Estimates, from a fitted model

ML-estimated elastic constant c11 [gigapascals]
ordered Cs₀.₅Rb₀.₅Cl 36.9
PdY 126
Nb0.8Hf0.2 203
Nb₀.₈₁Mo₀.₁₉ (Im3̄m, #229) 274
Pt₀.₉Au₀.₁ 346
TaCsGeCl₈ 19.3
Ta0.82Mn0.18 305
GaCrO₂ 196
Na₀.₉₈Mn₀.₃Co₀.₇O₂ 247
Cd2Ge 90
SnW1.6Mo0.4O8 126
Mg₃Si₃Bi₂O₁₂ 182
Ba3H5Br 58
Gd₂SiBr₂ 81
Pd₀.₈₈Au₀.₁₂ 228
HfTe₂O₈ (P2₁3, #198) 196
TaTiAl 216
Ca₅Cs₂Br₃F₉ 80
W₂PdO₈ 158
Ca2TiAl6 135
Ho₀.₃Sm₀.₇ 64
In₃F 63
Te₀.₃As₀.₇ 99
Gd₀.₉₈Y₀.₀₂Co₁₀Mo₂ 279